Approximate values from a learned model for real and hypothetical materials.

Calculations on the (111) surface of BaSc₂Se₄ (P2/m, #10) with ML-r²SCAN yield a surface energy of 0.4 J/m2.
Calculations on the (101) surface of SrRb₂SiS₄ (I-42m, #121) with ML-r²SCAN yield a surface energy of 0.4 J/m2.
With ML-r2SCAN+U, we obtain for the (110) surface of nickel molybdate (NiMoO₄) (Cmcm, #63) a surface energy of 0.8 J/m2.
With ML-r²SCAN, we obtain for the (0001) surface of HfNTe (P3m1) a surface energy of 0.1 J/m2.